Surrogate-model predictions

Crystal & Symmetry & System & Functional & Remark & Result \\
\hline
IGZO (InGaZnO$_4$) & P2/m, no. 10 & nearest-neighbor Na$_{In}$–Cd$_{In}$ pair, chemically ordered alloy & estimated HSE06 & shallow levels aren't counted & transition level above valence band (-1/-2) 1.04 eV \\
diamond cubic Si & Fd-3m & Te on Si's site next to interstitial Mn & ML-estimated HSE06 & - & binding energy (positive if they attract) (Te_Si(+1) + Mn_i(0) → Te_Si–Mn_i(+1)) 0.92 eV \\
beta-silicon nitride & - & nearest-neighbor H$_{i}$–Ta$_{Si}$ pair & ML-HSE06 & - & binding energy (positive if they attract) (between neutral defects) 3.05 eV \\
2H-MoS2 & P63/mmc & Be on Mo's site next to a vacancy of S & ML-estimated HSE06 & shallow levels aren't counted & transition level above valence band (-2/-3) 1.33 eV \\
rhombohedral yttrium oxyfluoride & R$\bar{3}$m, no. 166 & Mn hopping between interstitial positions, triply positive & ML-r2SCAN & - & migration barrier 1.99 eV \\
quartz (silicon dioxide) & P3$_2$21, no. 154 & nearest-neighbor F$_{i}$–S$_{O}$ pair & ML-estimated HSE06 & - & binding energy (positive if they attract) (S_O(+1) + F_i(0) → S_O–F_i(+1)) 3.21 eV \\
germanium (Ge) & - & Ag hopping between interstitial positions, net charge 0 & surrogate r2SCAN & - & migration barrier 0.25 eV \\
4H-SiC & P63mc & Pd on Si's site next to Zn on C's site & ML-estimated HSE06 & - & binding energy (positive if they attract) (Pd_Si(-1) + Zn_C(-1) → Pd_Si–Zn_C(-2)) 0.88 eV \\
zinc(II) oxide (ZnO) & - & nearest-neighbor Ga$_{Zn}$–Be$_{Zn}$ pair & ML-HSE06 & - & binding energy (positive if they attract) (between neutral defects) -0.01 eV \\
HfO2 & P21/c & Te migration by the interstitial mechanism, monoclinic, charge +2 & surrogate r2SCAN & - & migration barrier 2.47 eV \\
HfZrO4 & Pc & S on O's site next to Si on Hf's site, an ordered alloy & ML-predicted HSE06 & shallow levels aren't counted & transition level above valence band (+4/+2) 1.96 eV \\
aluminum nitride (AlN) & - & diffusion of Al-site Re via Al vacancies, net charge -4 & estimated HSE06 & - & migration barrier 2.67 eV \\
tetragonal SrTiO3 & I4/mcm & Ca on Sr's site next to interstitial Ni & ML-estimated HSE06 & shallow levels aren't counted & transition level above valence band (+1/0) 3.02 eV \\
diamond (carbon) & - & nearest-neighbor Cl$_{i}$–N$_{C}$ pair & ML-HSE06 & - & binding energy (positive if they attract) (N_C(+1) + Cl_i(0) → N_C–Cl_i(+1)) 2.02 eV \\
bixbyite indium sesquioxide & Ia$\bar{3}$, no. 206 & nearest-neighbor Ta$_{In}$–Ge$_{In}$ pair & ML-HSE06 & - & binding energy (positive if they attract) (Ge_In(+1) + Ta_In(+2) → Ge_In–Ta_In(+3)) -0.49 eV \\
theta-aluminium oxide & - & nearest-neighbor Cr$_{i}$–Mg$_{Al}$ pair & ML-estimated HSE06 & shallow levels aren't counted & transition level below conduction band (+2/+1) 4.95 eV \\